Calculated results with some random noise added

monoclinic hafnium(IV) oxide in P2₁/c, pair made of a Mg-on-Hf substitution and a N-on-O substitution by approximate HSE06 => pairing energy for (Mg_Hf-N_O)⁰ from Mg_Hf²⁻ + N_O²⁺ (positive if bound) 1.77 eV
GaN (gallium mononitride), pair made of a Zn-on-Ga substitution and a Ga monovacancy by approximate HSE06 (remark: Zn_Ga–v_Ga(0) can rearrange into a lower defect; the host may rearrange around Zn_Ga–v_Ga(0); Zn_Ga–v_Ga can rearrange into a lower defect) => pairing energy for neutral defects (positive if bound) 1.39 eV
sapphire (aluminum(III) oxide), pair made of a Zn-on-Al substitution and a Zn-on-Al substitution by approximate HSE06 => pairing energy for EF at the CBM (positive if bound) -0.4 eV
β-gallium sesquioxide, pair made of a Be-on-Ga substitution and a H interstitial by approximate HSE06 => pairing energy for EF at the CBM (positive if bound) 0.95 eV
4H-carborundum in P6₃mc, pair made of antisite C on the Si sublattice and a Sc-on-Si substitution by approximate HSE06 => pairing energy for (C_Si-Sc_Si)⁰ from C_Si⁰ + Sc_Si⁰ (positive if bound) 0.62 eV
monoclinic zirconium(IV) oxide in P2₁/c, pair made of a Cl-on-O substitution and a Ta-on-Zr substitution by approximate HSE06 => pairing energy for (Cl_O-Ta_Zr)⁺ from Cl_O⁺ + Ta_Zr⁰ (positive if bound) 0.3 eV